tetragonal NbCoCuNi₆Pt in I4/mmm, tetragonal was studied in ML-r²SCAN, where its plasma frequency ω_p equals 3.31 eV.
Within an ML model of a dielectric-dependent hybrid+SOC, the interface of β-Ga₂O₃ with β-Ga₀.₅Al₁.₅O₃, strained to β-Ga₂O₃ (010) (remark: this method failed a lab check) is found to have a conduction-band edge of β-Al₁.₅Ga₀.₅O₃ above that of β-Ga₂O₃ of 1.46 eV.
Within ML-r²SCAN, cubic ScNiIrAg in F4̄3m, cubic is found to have a shear modulus G of 51 GPa.
glassy Al₀.₅₇Si₀.₄₃O₀.₉₈₆N₀.₄₈₆ was studied in ML-r²SCAN (remark: a learned potential made the glass), where its per-atom formation energy equals -2.34 eV/atom.
Within ML-r2SCAN+rVV10, the Ti₂CCl₂/single-layer BiOCl contact is found to have an unrelaxed W_sep of 0.22 J/m^2.
rhombohedral CeRuH₆ in R3̄m, rhombohedral was studied in ML-r²SCAN, where its effective mass of a hole (m*_h) equals 4.6 m₀.
Within ML-r2SCAN with HSE06 band edges, a nitrogen dopant on a sulfur site (N_S) in monoclinic PbNd₂Si₂S₈ in Cc, monoclinic (remark: further charges may be stable; 4f levels left out) is found to have a transition level ε(0/-) measured from the VBM of 0.65 eV.
Within ML-PBEsol, tetragonal PbSiO₄ in I4₁/amd, tetragonal (remark: without LO-TO splitting) is found to have an ω_max(Γ) of 947 cm⁻¹.